Estimates for ideal, clean interfaces

[ML-r2SCAN+rVV10] film of P63/mmc titanium (0001) on Fd-3m germanium (111) (remark: this method failed a lab check: work of separation): separation work = 3.22 J m-2
[ML-r2SCAN+rVV10] film of C2/m tantalum diarsenide (10-1) on Fd-3m YNi2 (111): separation work = 2.82 J m-2
[ML-r2SCAN+rVV10] film of R-3m bismuth telluride (0001) on P-3c1 Mg4Nb2O9 (0001): separation work = 0.38 J m-2
[ML-r2SCAN+rVV10] Pm-3m YPt3(100) on Fm-3m TaC(100): separation work = 3.2 J m-2
[ML-r2SCAN+rVV10] film of I41md niobium phosphide (001) on Pmmn copper monotelluride (001): separation work = 2.21 J m-2
[ML-r2SCAN+rVV10] film of I4/m Hf5Te4 (100) on R-3c lanthanum aluminate (11-20) (remark: this method failed a lab check: work of separation): separation work = 0.75 J m-2
[ML-r2SCAN+rVV10] film of Fd-3m germanium (111) on C2/m yttrium disilicate (010): separation work = 0.69 J m-2
[ML-r2SCAN+rVV10] film of Fddd scandium(III) sulfide (001) on F-43m aluminum antimonide (100): separation work = 0.85 J m-2
[ML-r2SCAN+rVV10] film of R32 trinickel diselenide (11-20) on F-43m indium phosphide (110) (remark: this method failed a lab check: work of separation): separation work = 2.26 J m-2
[ML-r2SCAN+rVV10] cobalt aluminide (110) on top of titanium monosilicide (001) (remark: this method has passed no lab check, and failed one on pairs that react): ideal work of separation (W_sep) = 3.09 J m-2
[ML-r2SCAN+rVV10] P63/mmc Ti3Al(0001) on I41md NbP(101): separation work = 4.15 J m-2
[ML-r2SCAN+rVV10] Fd-3m LiGa(100) on Fm-3m NaF(100) (remark: this method failed a lab check: work of separation): separation work = 0.61 J m-2